Properties predicted by machine learning for materials that may not exist

Mn3Nb2V4Co3 (I4mm)
functional: ML-r2SCAN
elastic constant C33: 262 GPa

HfCuGaGe (P4/nmm)
functional: ML-r2SCAN
−ε′/ε″ (633 nm): 0.14